# Approximate values from a learned model

As2S3 (#2), carbon at the arsenic position by ML-HSE06 (remark: further charges may be stable) -> ε(0/+) − E_v 0.54 eV
CrK2RbH6 (#225) by ML-r2SCAN -> average electron effective mass 0.95 mₑ
In0.25Al0.75P/Ge on Ge(001) by ML-HSE06 with spin–orbit coupling (remark: this method failed a lab check) -> conduction band discontinuity ΔE_c (positive if higher in Ge) 0.15 eV
CaMgPt2O6 (C2/m) by ML-r2SCAN -> estimated band gap 2.52 eV